Estimates, from a fitted model

Columns: ML-estimated elastic constant c11 [gigapascals]; ML-estimated volume per atom [Å³]; ML-estimated bulk modulus [gigapascals]; ML-estimated linear thermal expansion coefficient [10⁻⁶/K]
Nb0.37Cr0.63S2 is 136, 18.0, 48.7, 10.7
Tb₂Zr₂O₇ is 311, 13.2, 170, 8.8
Ta0.97W0.03 is 274, 18.0, 203, 6.6
Ge₃Sb₄ is 66, 28, 42.0, 11.6
ordered Rb₀.₅Cs₀.₅Cl is 36.9, 36, 17.1, 42.3
Ta₀.₅W₀.₅ is 372, 16.8, 252, 6.1
CoBiS₃ is 77, 20, 44.2, 12.6
In₂Se₂S₇ is 33.9, 25, 20.9, 18.4